Rough figures, taken from calculations and perturbed at random

With approximate DFT-HSE06, we obtain for the Ca–Ca complex (CaHf–CaHf) in monoclinic hafnium(IV) oxide (remark: the host may rearrange around Ca_Hf–Ca_Hf(-1); the host may rearrange around Ca_Hf–Ca_Hf(-2)) a transition level above valence band (-1/-2) of 0.96 eV.